Surrogate-model predictions for materials that may not exist (not calculations)

ML-r2SCAN+rVV10 predicts that bilayer Ta2PtSe6 (remark: this method failed a lab check) has a work of separation of 0.34 J/m².
ML-r2SCAN+rVV10 predicts that bilayer Pb3As2Te6 (remark: this method failed a lab check) has a work of separation of 0.35 J/m².
ML-r2SCAN+rVV10 gives bilayer TaBr3 (remark: this method failed a lab check) a work of separation of 0.22 J/m².
ML-r2SCAN+rVV10 gives bilayer Sb2AsS2 (remark: this method failed a lab check) a work of separation of 0.39 J/m².